1. SrErPt2Ge2 (strontium erbium platinum germanide) (space group P-3m1): ML-r²SCAN solar energy absorption of an opaque layer 44 %
2. intermetallic SrRh2Zn2Ag (space group R-3m): ML-r²SCAN solar energy absorption of an opaque layer 42 %
3. SrHf2Mn3Ga2Ni (space group P2_13): ML-r²SCAN solar energy absorption of an opaque layer 45 %
4. Sr5La5C8 (space group P1): ML-r²SCAN solar energy absorption of an opaque layer 58 %
5. Ce5Y10Te15Ru12 (space group C2/m): ML-r2SCAN+rVV10 solar energy absorption of an opaque layer 58 %
6. Sc2PSb (space group P6_3/mmc): ML-r²SCAN solar energy absorption of an opaque layer 55 %
7. intermetallic Rh2IrCu (space group Cmcm): ML-r²SCAN solar energy absorption of an opaque layer 23 %
8. YAg8Ga4 (space group Immm): ML-r²SCAN solar energy absorption of an opaque layer 28 %
9. intermetallic W11Ru4 (space group P4_2/mnm): ML-r²SCAN solar energy absorption of an opaque layer 34 %
10. ZrTi2InN (zirconium titanium indium nitride) (space group P4/mmm): ML-r²SCAN solar energy absorption of an opaque layer 47 %
11. Hf2Rh4Ge3Si (space group P-4m2): ML-r²SCAN solar energy absorption of an opaque layer 46 %
12. intermetallic Ga2RhAl3 (space group P6_3/mmc): ML-r²SCAN solar energy absorption of an opaque layer 35 %
13. GaSn2P (gallium tin phosphide) (space group P4/mmm): ML-r2SCAN+rVV10 solar energy absorption of an opaque layer 24 %
14. Sc4Nb2O (scandium niobium oxide) (space group P2_1/m): ML-r²SCAN solar energy absorption of an opaque layer 43 %
15. Zr5Te2N5 (space group C2/m): ML-r²SCAN solar energy absorption of an opaque layer 68 %
16. Ba4Sb3ZnO12 (space group Im-3m): ML-r²SCAN solar energy absorption of an opaque layer 80 %
17. Zr6SbBi (space group Pm-3): ML-r²SCAN solar energy absorption of an opaque layer 40 %
18. intermetallic V2MnCu (space group P4/mmm): ML-r²SCAN solar energy absorption of an opaque layer 43 %
19. intermetallic Rh7Pd2In2 (space group Immm): ML-r²SCAN solar energy absorption of an opaque layer 26 %
20. intermetallic AgAu3Al2 (space group C2/m): ML-r²SCAN solar energy absorption of an opaque layer 28 %
21. Tb2OsB6 (terbium osmium boride) (space group P2_1/c): ML-r²SCAN solar energy absorption of an opaque layer 55 %
22. intermetallic MnIr2Al8 (space group Immm): ML-r²SCAN solar energy absorption of an opaque layer 50 %
23. HfNb2Pd (space group P4mm): ML-r²SCAN solar energy absorption of an opaque layer 35 %
24. intermetallic AgCd3 (space group I4/mmm): ML-r²SCAN solar energy absorption of an opaque layer 17 %